ML-r²SCAN gives high boracite (Mg3B7O13Cl) a mean electron mass of 0.6 m_e.
ML-r2SCAN+U gives Mg8MnSi6O21 [#167] a mean electron mass of 0.5 m_e.
ML-r2SCAN+rVV10 gives MgBeSn2Sb4 [I-4] a mean electron mass of 0.21 m_e.
ML-r2SCAN+rVV10 gives NaSr5GeSe5 [Pm] a mean electron mass of 0.6 m_e.
ML-r2SCAN+rVV10 gives Sr4Ca8Te9O3 [#164] a mean electron mass of 0.5 m_e.
ML-r2SCAN+rVV10 gives SbH18C24N2O3F9 [P-1] a mean electron mass of 8 m_e.
ML-r2SCAN+rVV10 gives ordered Rb0.5Na0.5GaI2Br2 [#2] a mean electron mass of 0.7 m_e.
ML-r2SCAN+rVV10 predicts that AlSCl [#164] has a mean electron mass of 0.6 m_e.